Estimates, from a fitted model

In the case of KGd6NO11, the room-temperature ML-estimated formation enthalpy is -3.2 eV/atom.

In the case of NCl$_{3}$, the room-temperature ML-estimated formation enthalpy is 0.09 eV/atom.

In the case of Cs$_{3}$Rb(WO$_{4}$)$_{2}$, the room-temperature ML-estimated formation enthalpy is -2.3 eV/atom.